Learned estimates of DFT results for materials that may not exist (not calculations):

ML-r2SCAN with HSE06 band edges gives a vanadium-on-Al substitution in monoclinic YAM (space group P2₁/c) (at the chemical potential limit most favorable to the defect) (remark: further charges may be stable) a formation energy (E_F = E_g/2) of -0.04 eV.
an ML model of the study of a defect (r2SCAN+rVV10, against HSE06's band edges) predicts that Zn in an interstitial position in monoclinic RaIn₄Se₇ (space group Pc) (remark: further charges may be stable) has a defect formation energy at mid-gap under the most favorable growth conditions of 0.57 eV.
ML-r2SCAN with HSE06 band edges predicts that a N-on-S substitution in cubic cadmium sulfide (space group F4̄3m) (at the chemical potential limit most favorable to the defect) (remark: further charges may be stable) has a formation energy (E_F = E_g/2) of 3.12 eV.
ML-r2SCAN with HSE06 band edges predicts that a Ge-site vacancy in orthorhombic Ca₄PtGe₂O₁₀ (space group Cmce) (at the chemical potential limit most favorable to the defect) (remark: further charges may be stable) has a formation energy (E_F = E_g/2) of 2.94 eV.